Estimated by a model fitted to DFT

Formula; Space group; Case; Theory; Result
alpha-quartz SiO₂; -; Nb_Si–Ba_Si complex; ML-predicted hybrid DFT (HSE06); binding energy of the complex for Ba_Si²⁻ + Nb_Si⁻ -> (Ba_Si–Nb_Si)³⁻ (> 0 is attractive) -0.8 eV
zincblende SiGe; -; Sn_Si–Al_Ge complex, atomically ordered alloy; ML-hybrid DFT (HSE06); binding energy of the complex for n-type limit, EF = Ec (> 0 is attractive) 0.06 eV
zinc-blende GaP; F-43m; C on P's site next to Zn on Ga's site; ML-predicted hybrid DFT (HSE06); binding energy of the complex for C_P⁻ + Zn_Ga⁻ + 2 h⁺ -> (C_P–Zn_Ga)⁰ (> 0 is attractive) -0.17 eV
HfZrO₄; Pc, No. 7; W_Zr–Cd_Hf complex, atomically ordered alloy; surrogate hybrid DFT (HSE06); binding energy of the complex for n-type limit, EF = Ec (> 0 is attractive) -0.72 eV
cubic Sc2O3; Ia-3; Lu on Sc's site next to interstitial Cu; ML-predicted hybrid DFT (HSE06); binding energy of the complex for Lu_Sc⁰ + Cuᵢ²⁺ -> (Lu_Sc–Cuᵢ)²⁺ (> 0 is attractive) 0.03 eV
4H-SiC; -; Liᵢ–Fᵢ complex; ML-predicted hybrid DFT (HSE06); binding energy of the complex for Fᵢ⁻ + Liᵢ⁺ -> (Fᵢ–Liᵢ)⁰ (> 0 is attractive) 1.09 eV
m-ZrO₂; -; Si_O–Mo_Zr complex; ML-predicted hybrid DFT (HSE06); binding energy of the complex for Mo_Zr⁻ + Si_O²⁻ -> (Mo_Zr–Si_O)³⁻ (> 0 is attractive) 0.49 eV
α-Al2O3; R-3c; Ca on Al's site next to Zn on Al's site; estimated hybrid DFT (HSE06); binding energy of the complex for Ca_Al⁺ + Zn_Al⁰ -> (Ca_Al–Zn_Al)⁺ (> 0 is attractive) 0.61 eV
beta-Si₃N₄; -; Cᵢ–Zr_Si complex; ML-predicted hybrid DFT (HSE06); binding energy of the complex for Zr_Si⁰ + Cᵢ²⁻ -> (Zr_Si–Cᵢ)²⁻ (> 0 is attractive) 1.48 eV
alpha-quartz GeO2; P3121; S on O's site next to Sc on Ge's site; ML-hybrid DFT (HSE06); binding energy of the complex for S_O⁰ + Sc_Ge⁰ -> (S_O–Sc_Ge)⁰ (> 0 is attractive) 1.51 eV
diamond cubic Si; Fd-3m; Se on Si's site next to interstitial H; surrogate hybrid DFT (HSE06); binding energy of the complex for Se_Si⁰ + Hᵢ⁺ -> (Se_Si–Hᵢ)⁺ (> 0 is attractive) 1.77 eV
2H-MoS2; P63/mmc; Mg on Mo's site next to O on S's site; estimated hybrid DFT (HSE06); binding energy of the complex for Mg_Mo⁰ + O_S⁰ -> (Mg_Mo–O_S)⁰ (> 0 is attractive) 0.86 eV
sinoite (Si₂N₂O); -; Li_Si–Cd_Si complex; ML-estimated hybrid DFT (HSE06); binding energy of the complex for EF = Ev + Eg/2 (> 0 is attractive) -1.6 eV
diamond-cubic Ge; Fd-3m; Sb on Ge's site next to interstitial Na; ML-estimated hybrid DFT (HSE06); binding energy of the complex for Sb_Ge⁺ + Naᵢ⁺ -> (Sb_Ge–Naᵢ)²⁺ (> 0 is attractive) -0.29 eV
monoclinic HfO₂; -; W_Hf–Nb_Hf complex; surrogate hybrid DFT (HSE06); binding energy of the complex for Nb_Hf⁰ + W_Hf⁰ -> (Nb_Hf–W_Hf)⁰ (> 0 is attractive) 0.05 eV
GaN; -; complex formed by an interstitial vanadium atom and an interstitial H atom; estimated hybrid DFT (HSE06); binding energy of the complex for Hᵢ⁺ + vanadiumᵢ⁰ -> (Hᵢ–vanadiumᵢ)⁺ (> 0 is attractive) 1.55 eV